Estimated by a model fitted to DFT

At the estimated r2SCAN+rVV10 level, zirconium (10-10) on RbLuSe<sub>2</sub> (10-14) (remark: this method failed a lab check: work of separation) shows a W<sub>sep</sub> of 1.2 J m⁻².
At the estimated r2SCAN+rVV10 level, discandium carbide (10-10) on titanium nitride (100) shows a W<sub>sep</sub> of 1.5 J m⁻².
According to estimated r2SCAN+rVV10, Ti<sub>3</sub>InN (100) on Ti<sub>2</sub>GaC (0001) has a W<sub>sep</sub> of 3.6 J m⁻².
According to estimated r2SCAN+rVV10, lanthanum bismuthide (100) on lithium iodide (100) (remark: this method failed a lab check: work of separation) has a W<sub>sep</sub> of 0.3 J m⁻².
According to estimated r2SCAN+rVV10, Pm-3m LaPd3(111) on Fm-3m La(111) has a W<sub>sep</sub> of 2.3 J m⁻².
According to estimated r2SCAN+rVV10, Pm-3m Ni3Si(111) on Pa-3 PdAs2(111) has a W<sub>sep</sub> of 2.8 J m⁻².
At the estimated r2SCAN+rVV10 level, La<sub>2</sub>BiO<sub>2</sub> (103) on titanium trialuminide (001) shows a W<sub>sep</sub> of 1.8 J m⁻².
According to estimated r2SCAN+rVV10, potassium trisulfide (010) on barium hexafluorostannate (10-10) has a W<sub>sep</sub> of 0.6 J m⁻².